Estimates, from a fitted model

# ML-estimated elastic modulus E [GPa]; ML-estimated Debye temperature [kelvin]; ML-estimated bulk modulus [GPa]; ML-estimated melting point [K]; ML-estimated formation enthalpy per atom [eV/atom]
LaTa2AgO7: 170, 370, 133, 1780, -2.91
B4MoIr2: 360, 490, 314, 1938, -0.30
ErNiP: 170, 350, 125, 1873, -1.25
MgCd4Ga3Ag3Se11: 46, 200, 52, 1185, -0.67
Zr2MnC2O10: 120, 470, 112, 1490, -2.46
Hg6Pd16Si7: 120, 240, 141, 1174, -0.50
NaCoAsO4: 76, 380, 64, 1304, -1.68
TeCu7: 100, 270, 109, 1188, -0.03
CrIn2Sb2: 64, 180, 50.0, 899, -0.11
Ho2CrO: 120, 270, 91, 1802, -1.52
RhBI: 80, 250, 55, 1168, -0.24
Al21B6W2: 180, 510, 121, 1322, -0.13
HoRh2Ge2C: 150, 300, 161, 1663, -0.62
PrCe3S6: 90, 290, 76, 2018, -2.40
CoO4N9F5: 17, 220, 11.8, 316, -0.44
Cu0.1Mn0.9: 170, 420, 102, 1420, -0.03